Estimated by a model fitted to DFT

At the ML-estimated r²SCAN+rVV10 level, Pmmn TaNi3(100) on Pnnm RuP2(001) (remark: this method failed a lab check: work of separation) shows a separation work of 3.79 J/m².